Estimates, from a fitted model

Columns: ML-estimated formation enthalpy [eV/atom]; ML-estimated coefficient of thermal conductivity [W/(m K)]
AsGa<sub>3</sub>: -0.14, 11.6
MgLi<sub>4</sub>(ClO)<sub>2</sub>: -2.3, 3.86
La<sub>5</sub>TbEuS<sub>10</sub> (lanthanum terbium europium sulfide): -2.5, 1.07
Ti-Os compound Ti<sub>2</sub>Os: -0.50, 27.3
RbAgF<sub>4</sub> (rubidium silver fluoride): -1.8, 1.15
EuY<sub>2</sub>VO<sub>7</sub> (europium yttrium vanadium oxide): -3.5, 2.18
As<sub>2.25</sub>C<sub>0.75</sub>Pb (Pm-3n, cubic): 0.36, 2.45
NaCaN (sodium calcium nitride): -0.53, 4.65
Gd<sub>3</sub>P<sub>2</sub> (gadolinium phosphide): -1.5, 3.27
Pt3C2 (R-3c): 0.25, 22.0
Ho<sub>5</sub>Ni<sub>4</sub>Ge<sub>14</sub> (holmium nickel germanide): -0.62, 18.6
Ga<sub>1.8</sub>In<sub>0.2</sub>S<sub>3</sub> (gallium indium sulfide): -1.0, 1.80
Lu2Mn2Se7: -1.2, 1.61
GeO(BrO<sub>3</sub>)<sub>2</sub>: -0.38, 3.09
Pr<sub>5</sub>N<sub>9</sub> (praseodymium nitride) (P2<sub>1</sub>/c, monoclinic): -1.1, 4.21
bismuth antimonide: -0.03, 10.5
Be2Cr: -0.25, 30.4
lead(IV) sulfide: -0.36, 1.46
GaClO: -1.9, 6.4
Re-Os compound Re<sub>0.24</sub>Os<sub>0.76</sub>: -0.12, 67
CaCr2S4: -1.3, 2.93
scandium bromide: -2.0, 1.70
Zn<sub>0.8</sub>Mg<sub>0.2</sub>Cr<sub>2</sub>O<sub>4</sub> (zinc magnesium chromium oxide): -2.4, 7.9
Rb<sub>3</sub>N (rubidium nitride): 0.08, 1.26
Sc<sub>8</sub>Cd<sub>6</sub>C<sub>9</sub> (scandium cadmium carbide): -0.40, 18.2
NaAlH<sub>2</sub>GeO<sub>5</sub>: -2.1, 2.98
Nd<sub>2</sub>Pd<sub>2</sub>O<sub>7</sub> (neodymium palladium oxide): -2.1, 4.69
Ti<sub>7</sub>S<sub>3</sub> (titanium sulfide): -1.1, 4.79
BaSm<sub>2</sub>O<sub>4</sub> (barium samarium oxide): -3.6, 1.91
ScB3: -0.71, 59
ZnN<sub>3</sub> (zinc nitride): 0.43, 2.87
TbOF: -4.2, 5.00